Calculated results with some random noise added

formula & space group & case & method & remark & result \\
\hline
fluorite CaF2 & - & La on Ca's site next to interstitial F & approximate HSE06 & the host may rearrange around La_Ca–F_i(-1) & energy gain upon La_Ca(0) + F_i(-1) → La_Ca–F_i(-1) 0.79 eV \\
monoclinic HfO2 & P21/c & Sn_Hf-N_i complex & approximate HSE06 & N_i can rearrange into a lower defect & energy lowering upon pairing, Sn_Hf(0) + N_i(+3) → Sn_Hf–N_i(+3) 0.61 eV \\
α-Al2O3 & - & nearest-neighbour configuration of interstitial O and the O_i defect & approximate HSE06 & - & fixed-charge binding energy (q = 0) 0.29 eV \\
4H-SiC & P63mc & first-neighbour pair formed by one P atom in place of a host C atom and one P atom in place of a host C atom & approximate HSE06 & - & E_B (neutral) -0.72 eV \\